Crystal, Symmetry, System, Method, Remark, Result
(023)-oriented ScAl₂In₃F₁₂ surface, Cmcm, from the bulk band edges, ML-r2SCAN, -, ionization potential (IP) 6.06 eV
Sr7Zr(BO3)6, R-3, Cl on O's site, ML-DD-RSH-CAM, further charges may be stable, E(-1/0) - E_VBM 6.65 eV
(0001)-oriented ordered Na₀.₅Li₀.₅SbSe₂ surface, R-3m, -, ML-r2SCAN, -, surface formation energy 0.23 J m-2
LiBa₂InTe₃, P3m1, "neutral Te vacancy (V_Te), Te-rich", ML-r2SCAN+rVV10, -, defect formation energy 3.54 eV